Machine-learning estimates, not calculations

crystal, theory, remark, work of separation [J/m²]
Fm-3m Co2FeAl(111) on Fm-3m Li2S(111), ML-predicted r2SCAN+rVV10, this method failed a lab check: work of separation, 1.73
cubic HoTl (110)/monoclinic NbSb₂ (20-1) interface, ML-predicted r2SCAN+rVV10, -, 1.87
cubic V₃Sb (110)/tetragonal Fe₂B (101) interface, ML-predicted r2SCAN+rVV10, -, 5.7
Cmcm NiB(010) on I4/mcm Hf2Si(001), ML-predicted r2SCAN+rVV10, -, 4.63
trigonal ZrTe₂ (0001)/rhombohedral Sb₂TeSe₂ (0001) interface, ML-predicted r2SCAN+rVV10, this method failed a lab check: work of separation, 0.33
CrB-type TaB (001)/monoclinic As₂S₃ (010) interface, ML-predicted r2SCAN+rVV10, this method failed a lab check: work of separation, 2.36
hexagonal CdSe (10-10)/rhombohedral MoS₂ (0001) interface, ML-predicted r2SCAN+rVV10, -, 0.26
orthorhombic YGe (010)/MoSi2-type OsAl₂ (001) interface, ML-predicted r2SCAN+rVV10, this method failed a lab check: work of separation, 2.24